Q: What does ML-DFT-r2SCAN give for O in the W matrix (T = 550 K)?
A: The free energy of segregation to grain boundaries is -3.2 eV.

Q: What does ML-DFT-r2SCAN give for S in Ru at 600 K?
A: The free energy of segregation to grain boundaries is -1.7 eV.

Q: What does ML-DFT-r2SCAN give for Na in the Rh matrix (T = 800 K)?
A: The free energy of segregation to grain boundaries is -0.7 eV.

Q: What does ML-DFT-r2SCAN give for H in Ni at 850 K?
A: The free energy of segregation to grain boundaries is -0.3 eV.